Calculated results with some random noise added

Task: estimate the approximate DFT-HSE06 result for the complex formed by an As monovacancy and Te incorporated on the As sublattice in CuAu-I ordered In0.5Ga0.5As (ordered alloy).
Answer: Eb (EF at the VBM, energy released on pairing) -0.45 eV

Q: What does approximate DFT-HSE06 give for the complex formed by an interstitial F atom and an interstitial F atom in bixbyite In2O3 (remark: F_i–F_i can rearrange into a lower defect; F_i can rearrange into a lower defect)?
A: The Eb ((F_i-F_i)^-1 formed from F_i^-1 + F_i^0, energy released on pairing) is 0.05 eV.

Q: What does approximate DFT-HSE06 give for Mg on Ti's site next to Nb on Ti's site in rutile TiO2 (P42/mnm) (remark: sensitive to the host's soft mode)?
A: The Eb (EF at midgap, energy released on pairing) is -0.04 eV.

Task: estimate the approximate DFT-HSE06 result for the complex formed by an interstitial O atom and a single vacancy in Si-I.
Answer: Eb ((V_Si-O_i)^+1 formed from V_Si^+1 + O_i^0, energy released on pairing) 1.45 eV